Approximate values from a learned model.

## Mo3O2F8 (space group P-3m1)
ML-r2SCAN+U+rVV10 results
B: 34 GPa